Approximate values from a learned model for known or invented materials.

ML-r2SCAN meta-GGA gives TaNi15Sn4 (P4_2/n, tetragonal) an imaginary part of the dielectric constant due to interband transitions at 2 eV of 20.7.

ML-r2SCAN meta-GGA predicts that Sr3B12O17F8 (Cmc21) has an electron Fröhlich coupling constant of 3.10.

ML-r2SCAN meta-GGA gives U6PtSe2P3 (C2/m, monoclinic) an imaginary part of the dielectric constant due to interband transitions at 5 eV of 8.9.

ML-r2SCAN and HSE06 gives Na3Al(CO3)3 (Ama2, orthorhombic) a largest effective e31 of a substrate-clamped film of 0.359 C/m².

ML-r2SCAN meta-GGA predicts that BaNd2Mg2Sn4Pt8 (P4/mmm, tetragonal) has a characteristic Debye temperature Θ of 191 K.

ML-r2SCAN+U+rVV10 predicts that K2Sr2Ti2MoCl15 (Pc) has a volume per atom of 27.0 Å^3/atom.

ML-r2SCAN meta-GGA predicts that KBa3Pd2Pb8 (I4/mmm, tetragonal) has a cohesive energy Ec including the spin-orbit interaction of 2.77 eV atom⁻¹.

ML-r2SCAN meta-GGA predicts that Ba3Mg2Cu2As4 (P-3m1) has a vibrational free energy at 100 K of 19.8 meV/atom.

ML-r2SCAN meta-GGA predicts that SmPd2Si (Pnma, orthorhombic) has a CIELAB lightness L* of 77.7.

ML-r2SCAN+rVV10 shifted to the HSE06 gap predicts that Zn4Ge7P8 (R3c) has a direct optical absorption onset E_onset at 10 μm⁻¹ of 2.17 eV.

ML-r2SCAN meta-GGA gives Ba2PbWO6 (P1) an estimated band gap including spin-orbit coupling of 2.35 eV.

ML-r2SCAN meta-GGA gives KPd4F12 (Im-3, cubic) a volumetric mass density of 4.64 g/cc.